# Values estimated by a neural network for materials that may not exist (not first-principles results)

When amorphous Si-Al-Ba-O-N (cation ratio Si:Al:Ba = 74:22:4, N/(N+O) = 0.47) is calculated with ML-r2SCAN with HSE06's shift (remark: a learned potential made the glass; this method failed a lab check), the predicted Tauc gap is 5.18 eV.

We ran ML-DFT-r2SCAN on the barium manganese nitride Ba<sub>3</sub>Mn<sub>3</sub>N<sub>5</sub> (No. 2) and found that its G is 32.8 GPa.